Estimates, from a fitted model

For each compound: ML-estimated lattice parameter a [Angstrom]; ML-estimated temperature of fusion [kelvin]; ML-estimated formation enthalpy [eV per atom]; ML-estimated θ_D [K]; ML-estimated room-temperature thermal conductivity [W m⁻¹ K⁻¹]
tetragonal BiCsOTe (P4/nmm, tetragonal), 5.215 953 -1.0 125 0.72
cubic Al0.498Mn0.494Ni0.9274Ir0.0806 (Pm-3m, cubic), 5.561 1528 -0.39 385 28
trigonal Be3Nb6O11 (P-3m1, trigonal), 5.833 2062 -2.6 594 7.2
trigonal CdNd2O6 (P321, trigonal), 6.59 1740 -2.4 355 2.6
rhombohedral CeKOSe (R-3m, rhombohedral), 4.128 1726 -2.6 258 2.0
Ba0.9Sn0.1S (Fm-3m), 9.82 1896 -2.2 234 1.2
hexagonal Na2O12TeW3 (P6_3, hexagonal), 6.71 1086 -2.0 289 1.4
cubic Nb3.78P0.22 (Pm-3n, cubic), 6.094 2224 -0.11 289 15
tetragonal Ba16.8V0.2Ho16Sr8Mg4O57 (I4/m, tetragonal), 8.38 2065 -3.4 358 1.3
Mn3Ag20Sn6 (Fm-3m), 7.97 936 -0.04 192 26
hexagonal Hf0.95Al0.05 (P6_3/mmc, hexagonal), 3.765 2137 -0.09 238 17
Cs(PdP)2 (I4/mmm), 4.450 1191 -0.59 193 13
hexagonal AlBiN3 (P6_3/mmc, hexagonal), 4.385 1237 -0.14 427 7.7
trigonal Bi2MgMn2 (P-3m1, trigonal), 4.452 982 -0.12 178 3.0
cubic Cs3Li20O13 (Fm-3, cubic), 6.94 1267 -1.9 509 3.0
hexagonal Ge3TbV (P6_3/mmc, hexagonal), 6.153 1549 -0.57 347 3.4
Rh3O4 (Pm-3n), 6.89 1639 -0.9 459 13
SrZnSi (P63/mmc), 4.280 1362 -0.45 338 4.0
ScAu3C3 (P63mc), 3.899 1174 0.27 218 12
tetragonal Ga3NdPt (I4/mmm, tetragonal), 4.282 1432 -0.8 268 22
tetragonal Be2Ca3H2O12Ti3 (P4_2/n, tetragonal), 8.35 1461 -3.0 557 2.0
TbSm (R-3m), 3.687 1367 -0.05 160 7.9
cubic NdPt3S4 (Pm-3n, cubic), 6.46 1693 -1.0 255 6.7
Mn0.12Pt0.88 (Fm-3m), 6.74 1876 -0.18 254 41
hexagonal AlGaZr (P-62c, hexagonal), 4.535 1755 -0.61 465 22
tetragonal Sr0.46Ca0.54FeO2 (P4/mmm, tetragonal), 3.925 1769 -2.3 438 3.5
cubic Ba6Pt25S27 (Pm-3m, cubic), 7.70 1445 -0.76 194 2.9
KSm(WO4)2 (I41/a), 5.461 1534 -2.7 305 2.6
tetragonal AsGeS (P4/nmm, tetragonal), 5.786 916 -0.29 231 3.7
tetragonal Hf3Al0.2Si1.8 (P4/mbm, tetragonal), 7.38 2489 -0.79 348 15
tetragonal Al1.8Ga0.2Nd2O7Sr (I4/mmm, tetragonal), 4.087 2006 -3.5 558 3.4
cubic Cu2STm (Fm-3m, cubic), 5.822 1454 -0.9 272 24